Estimated by a model fitted to DFT

{"formula": "cubic LaSe (100) with an orthorhombic TaB (010) overlayer", "xc": "ML-r2SCAN+rVV10", "separation work [J/m^2]": 2.1}
{"formula": "TiN (001)–C-ended antiperovskite-type Ti3AlC (111) interface", "xc": "ML-r2SCAN+rVV10", "remark": "this method has passed no lab check, and failed one on pairs that react", "ideal work of separation (W_sep) [J/m^2]": 2.4}
{"formula": "tetragonal MnF2 (100) with a cubic ThN (100) overlayer", "xc": "ML-r2SCAN+rVV10", "remark": "this method failed a lab check: work of separation", "separation work [J/m^2]": 1.7}
{"formula": "cubic MgAl2O4 (111) with an orthorhombic ScAlN2 (100) [wurtzite (11-20)] overlayer", "xc": "ML-r2SCAN+rVV10", "separation work [J/m^2]": 3.1}
{"formula": "F-43m ZnS(110) on Fm-3m LuN(100)", "xc": "ML-r2SCAN+rVV10", "separation work [J/m^2]": 0.6}
{"formula": "I4/mcm V5Si3(110) on Fm-3m ThGe(100)", "xc": "ML-r2SCAN+rVV10", "separation work [J/m^2]": 2.9}
{"formula": "cubic RbAu (100) with an orthorhombic BaMgF4 (010) overlayer", "xc": "ML-r2SCAN+rVV10", "separation work [J/m^2]": 0.4}
{"formula": "Y (0001)–monoclinic tungsten trioxide-type WO3 (010) interface", "xc": "ML-r2SCAN+rVV10", "remark": "this method failed a lab check: a work of adhesion's change between two substrates", "ideal work of separation (W_sep) [J/m^2]": 3.8}